Surrogate-model predictions

| compound | space group | system | theory | result |
|---|---|---|---|---|
| GaAs | - | chlorine on the arsenic site neighboring indium on the gallium site (Cl_As–In_Ga) | ML-DFT-HSE06 | binding energy Eb for (Cl_As–In_Ga)[+2] formed from Cl_As[+2] + In_Ga[0] (isolated defects minus complex) 0.2 eV |
| monoclinic ZrO2 | - | carbon on the oxygen site neighboring a sodium interstitial defect (C_O–Na_i) | estimated DFT-HSE06 | binding energy Eb for (C_O–Na_i)[+7] formed from C_O[+6] + Na_i[+1] (isolated defects minus complex) -0.64 eV |
| Ge | - | boron substitutional neighboring interstitial germanium (B_Ge–Ge_i) | ML-estimated DFT-HSE06 | binding energy Eb for Fermi energy at mid-gap (isolated defects minus complex) 1 eV |
| rutile GeO2 | P42/mnm | Hf on Ge's site next to Zn on Ge's site | ML-predicted DFT-HSE06 | binding energy Eb for Fermi energy at the conduction band edge (isolated defects minus complex) 0.21 eV |
| HfO2 | Pca21 | B on Hf's site next to Ti on Hf's site | surrogate DFT-HSE06 | binding energy Eb for Fermi level at the host's own trapped hole's level (isolated defects minus complex) 0.29 eV |
| tungstenite (WS2) | No. 194 | cadmium on the tungsten site neighboring tantalum on the tungsten site (Cd_W–Ta_W) | estimated DFT-HSE06 | binding energy Eb for (Cd_W–Ta_W)[-2] formed from Cd_W[-1] + Ta_W[-1] (isolated defects minus complex) -0.34 eV |
| molybdenite (MoS2) | No. 194 | niobium on the molybdenum site neighboring tantalum on the molybdenum site (Nb_Mo–Ta_Mo) | ML-DFT-HSE06 | binding energy Eb for (Nb_Mo–Ta_Mo)[-1] formed from Nb_Mo[-1] + Ta_Mo[-1] + h⁺ (isolated defects minus complex) -0.22 eV |
| β-Ga2O3 | No. 12 | fluorine on the oxygen site neighboring zirconium on the gallium site (F_O–Zr_Ga) | surrogate DFT-HSE06 | binding energy Eb for Fermi energy at mid-gap (isolated defects minus complex) -0.62 eV |
| tetragonal SrTiO3 | I4/mcm | Fe on Ti's site next to La on Ti's site | ML-DFT-HSE06 | binding energy Eb for neutral defects (isolated defects minus complex) 0.42 eV |
| InGaZnO4 | P2/m | Ca on Zn's site next to Ta on In's site, an ordered alloy | surrogate DFT-HSE06 | binding energy Eb for (Ca_Zn–Ta_In)[+2] formed from Ca_Zn[0] + Ta_In[+2] (isolated defects minus complex) 0.15 eV |
| zircon (ZrSiO4) | - | calcium on the zirconium site neighboring a zirconium vacancy (Ca_Zr–V_Zr) | ML-estimated DFT-HSE06 | binding energy Eb for (Ca_Zr–V_Zr)[-6] formed from Ca_Zr[-2] + V_Zr[-4] (isolated defects minus complex) -1.9 eV |
| wurtzite AlN | P63mc | As on N's site next to Na on Al's site | ML-DFT-HSE06 | binding energy Eb for Fermi energy at mid-gap (isolated defects minus complex) 0.27 eV |
| hexagonal BN | - | germanium on the boron site neighboring a boron vacancy (Ge_B–V_B) | ML-estimated DFT-HSE06 | binding energy Eb for (Ge_B–V_B)[-1] formed from Ge_B[0] + V_B[-1] (isolated defects minus complex) 2.81 eV |
| diamond cubic Si | Fd-3m | Pd on Si's site next to interstitial Na | ML-predicted DFT-HSE06 | binding energy Eb for neutral defects (isolated defects minus complex) 0.86 eV |
| zircon-type HfSiO4 | - | yttrium on the hafnium site neighboring zirconium on the hafnium site (Y_Hf–Zr_Hf) | ML-DFT-HSE06 | binding energy Eb for neutral defects (isolated defects minus complex) 0 eV |
| GaN | - | molybdenum on the gallium site neighboring oxygen on the nitrogen site (Mo_Ga–O_N) | surrogate DFT-HSE06 | binding energy Eb for (Mo_Ga–O_N)[+2] formed from Mo_Ga[+1] + O_N[+1] (isolated defects minus complex) -0.46 eV |
| zinc-blende SiGe | F-43m | B on Si's site next to Ru on Ge's site, an ordered alloy | estimated DFT-HSE06 | binding energy Eb for (B_Si–Ru_Ge)[+1] formed from B_Si[-1] + Ru_Ge[+2] (isolated defects minus complex) 0.82 eV |
| ZrHfO4 | No. 7 | gallium on the zirconium site neighboring antimony on the hafnium site (Ga_Zr–Sb_Hf), an ordered alloy | ML-estimated DFT-HSE06 | binding energy Eb for Fermi level at the host's own trapped hole's level (isolated defects minus complex) 0.09 eV |
| MgO | - | carbon on the magnesium site neighboring chlorine on the oxygen site (C_Mg–Cl_O) | estimated DFT-HSE06 | binding energy Eb for Fermi energy at the conduction band edge (isolated defects minus complex) 3.58 eV |
| 4H-SiC | No. 186 | indium on the carbon site neighboring interstitial carbon (In_C–C_i) | ML-DFT-HSE06 | binding energy Eb for (In_C–C_i)[+2] formed from In_C[0] + C_i[+2] (isolated defects minus complex) 2.03 eV |
| C | No. 227 | germanium substitutional neighboring a copper interstitial defect (Ge_C–Cu_i) | ML-estimated DFT-HSE06 | binding energy Eb for (Ge_C–Cu_i)[+1] formed from Ge_C[0] + Cu_i[+1] (isolated defects minus complex) -0.01 eV |
| Cu2O | No. 224 | sodium on the copper site neighboring tellurium on the oxygen site (Na_Cu–Te_O) | surrogate DFT-HSE06 | binding energy Eb for Fermi energy at the valence band edge (isolated defects minus complex) 0.69 eV |
| wurtzite ZnO | P63mc | Nb on Zn's site next to interstitial Zn | surrogate DFT-HSE06 | binding energy Eb for (Nb_Zn–Zn_i)[+5] formed from Nb_Zn[+3] + Zn_i[+2] (isolated defects minus complex) -2.25 eV |
| θ-Al2O3 | C2/m | Ge on Al's site next to I on O's site | ML-predicted DFT-HSE06 | binding energy Eb for (Ge_Al–I_O)[0] formed from Ge_Al[-1] + I_O[+1] (isolated defects minus complex) 1.42 eV |